According to ML-r²SCAN, BaYC (P4₂/mmc, no. 131) has a universal anisotropy index of 2.64.

At the ML-r2SCAN+rVV10 level, Si40H24F4N2O8Cs2 (P-1) shows a universal anisotropy index of 2.34.

According to ML-r²SCAN, Ru₉Fe₁₂Ga₃Ta₈ (Pmmm, no. 47) has a universal anisotropy index of 0.195.

According to ML-r²SCAN, W₄MgSc₂Sr (R3̄m, no. 166) has a universal anisotropy index of 2.37.

At the ML-r²SCAN level, Pr4AlBr2 (I4/mcm) shows a universal anisotropy index of 0.53.

According to ML-r²SCAN, GaFe₃Sm₃ (Cmcm, no. 63) has a universal anisotropy index of 0.48.

According to ML-r²SCAN, Al₂MgBa₂ (C2/m, no. 12) has a universal anisotropy index of 1.09.

At the ML-r2SCAN+rVV10 level, Fe(SeCN)2 (P41212) shows a universal anisotropy index of 2.17.

According to ML-r²SCAN, Hf15Ti12Nb4Ge3 (Pmma) has a universal anisotropy index of 0.234.

According to ML-r²SCAN, Ac3Tb3Sb8Au6 (C2/c) has a universal anisotropy index of 0.120.

According to ML-r2SCAN+U, dicalcium cuprate (Ca₂CuO₃) (Immm, no. 71) has a universal anisotropy index of 0.71.

According to ML-r²SCAN, Hf2Ir2Sn (P4/mbm) has a universal anisotropy index of 0.35.

At the ML-r2SCAN+U level, W₃Ni₂CdO₁₂ (C2/m, no. 12) shows a universal anisotropy index of 0.51.

According to ML-r²SCAN, Ca9Al12Cr6Si5Ge12 (P4/mmm) has a universal anisotropy index of 0.077.

According to ML-r²SCAN, MoV₃B₄ (Pmm2, no. 25) has a universal anisotropy index of 0.079.

According to ML-r2SCAN+U, MgMnInP₃O₁₂ (Cc, no. 9) has a universal anisotropy index of 0.37.

According to ML-r2SCAN+rVV10, Sn₄SiTe₂P (R3̄m, no. 166) has a universal anisotropy index of 1.51.

At the ML-r2SCAN+rVV10 level, magnesium polonide (MgPo) (Fm3̄m, no. 225) shows a universal anisotropy index of 0.137.

According to ML-r²SCAN, Nb₂MgO₄ (Pnnm, no. 58) has a universal anisotropy index of 0.75.

According to ML-r2SCAN+U, Ta₆Ti₂O₁₁ (P1̄, no. 2) has a universal anisotropy index of 0.38.

According to ML-r2SCAN+rVV10, CrGa2Cl7 (Pna21) has a universal anisotropy index of 0.60.

At the ML-r²SCAN level, Ga₂In₂MgLa (P3̄m1, no. 164) shows a universal anisotropy index of 1.15.

At the ML-r²SCAN level, TbNbB₄Pd₃Ru₄ (Pmm2, no. 25) shows a universal anisotropy index of 0.280.

According to ML-r²SCAN, Sn₆Ti₆Y (P6/mmm, no. 191) has a universal anisotropy index of 0.066.

At the ML-r²SCAN level, NiV6Mo2 (C2/m) shows a universal anisotropy index of 0.39.

At the ML-r²SCAN level, InNb₃C (Cmcm, no. 63) shows a universal anisotropy index of 1.03.

According to ML-r²SCAN, Ga₂IrMg₃Al₃ (Cmm2, no. 35) has a universal anisotropy index of 0.46.

At the ML-r²SCAN level, Zn₃CuPd₅ (P6̄2m, no. 189) shows a universal anisotropy index of 1.30.

At the ML-r²SCAN level, Al₃ZnSr (I4mm, no. 107) shows a universal anisotropy index of 0.193.

At the ML-r²SCAN level, Ni₄As₃O₅ (R3, no. 146) shows a universal anisotropy index of 0.64.

According to ML-r2SCAN+rVV10, MoS₂C₂N₂ (C2/m, no. 12) has a universal anisotropy index of 7.8.

At the ML-r²SCAN level, RuSr₂S₃F₂ (Pnma, no. 62) shows a universal anisotropy index of 0.30.